Machine-learning estimates, not calculations

At the ML-predicted r2SCAN+rVV10 level, Im-3m Cr(111) on P21/c MoO2(100) shows a W_sep of 3.08 J m-2.
At the ML-predicted r2SCAN+rVV10 level, ZnSe (100) [F4̄3m] covered by ScAl₃ (100) [Pm3̄m] (remark: this method failed a lab check: work of separation) shows a W_sep of 1.36 J m-2.
At the ML-predicted r2SCAN+rVV10 level, CuPN₂ (110) [I4̄2d] covered by SrUO₄ (011̄2) [R3̄m] shows a W_sep of 1.63 J m-2.
At the ML-predicted r2SCAN+rVV10 level, Ag (110) [Fm3̄m] covered by Cu₃Al (021) [Pmmn] shows a W_sep of 2.67 J m-2.
According to ML-predicted r2SCAN+rVV10, Cu₃Au (111) [Pm3̄m] covered by Ta₂GaC (0001) [P6₃/mmc] has a W_sep of 4.23 J m-2.
At the ML-predicted r2SCAN+rVV10 level, CaCO₃ (0001) [R3̄c] covered by BN (0001) [P6₃/mmc] shows a W_sep of 0.29 J m-2.
According to ML-predicted r2SCAN+rVV10, YRh₂ (110) [Fd3̄m] covered by LiPb (112̄0) [R3̄m] has a W_sep of 2.21 J m-2.
According to ML-predicted r2SCAN+rVV10, RuIn₃ (001) [P4₂/mnm] covered by TaAs₂ (201̄) [C2/m] (remark: this method failed a lab check: work of separation) has a W_sep of 1.47 J m-2.
According to ML-predicted r2SCAN+rVV10, Hf (0001) [P6₃/mmc] covered by Ni₃Ge (111) [Pm3̄m] has a W_sep of 4.53 J m-2.
According to ML-predicted r2SCAN+rVV10, Zr₂Se (110) [Pnnm] covered by Yb (111) [Fm3̄m] has a W_sep of 1.76 J m-2.
According to ML-predicted r2SCAN+rVV10, TiGa₃ (101) [I4/mmm] covered by YMg (100) [Pm3̄m] has a W_sep of 2.81 J m-2.
At the ML-predicted r2SCAN+rVV10 level, R-3c LaCuO3(01-12) on P63/mmc AuSn(10-10) shows a W_sep of 2.6 J m-2.
At the ML-predicted r2SCAN+rVV10 level, AuSn₄ (010) [Ccce] covered by TmIn₃ (100) [Pm3̄m] shows a W_sep of 1.58 J m-2.
According to ML-predicted r2SCAN+rVV10, P4/mmm MnIr(112) on I41/a CaWO4(001) (remark: this method failed a lab check: work of separation) has a W_sep of 1.05 J m-2.
According to ML-predicted r2SCAN+rVV10, Fm-3m K2O(111) on F-43m AlP(100) has a W_sep of 0.7 J m-2.
According to ML-predicted r2SCAN+rVV10, NaErS₂ (0001) [R3̄m] covered by Zr₂Si (001) [I4/mcm] (remark: this method failed a lab check: work of separation) has a W_sep of 1.3 J m-2.